| crystal | space group | case | functional | remark | result |
|---|---|---|---|---|---|
| KCl(001) (rock salt structure)/Pt(111) interface | - | - | ML-r²SCAN+rVV10 with HSE06 band edges | - | n-type barrier height 3.73 eV |
| CsFe(SeCN)3 | P21/c | neutral C vacancy, C-rich | ML-r2SCAN | - | ΔEf 1.25 eV |
| non-crystalline Sn0.11Ge0.28Te0.4Se0.21 | - | - | ML-r²SCAN with HSE06's shift | a learned potential made the glass; this method failed a lab check | predicted Tauc gap energy ET 0.53 eV |
| non-crystalline Ta0.69Hf0.19Si0.12O2.345 | - | - | ML-r²SCAN+rVV10 | a learned potential made the glass | elastic modulus 93 GPa |
| Ti3NiZn2(104) surface | No. 123 | - | ML-RPBE | - | ΔE_H (RPBE) -0.90 eV |
| TmTaSiNi2 | No. 123 | - | ML-PBEsol | - | electron-phonon resistivity at 300 K 36.4 μΩ·cm |
| SrLa2Te3 | No. 71 | - | ML-r2SCAN | - | bare plasma frequency ωpl 3.82 eV |
| non-crystalline Te0.69Al0.21Zn0.1O1.795 | - | - | ML-r2SCAN | a learned potential made the glass | εs 15.9 |